Predictions of a model fitted to DFT for known or invented materials (not calculations)

[ML-r2SCAN meta-GGA] NiGe contact to InP (100): interface energy = 0.98 J/m²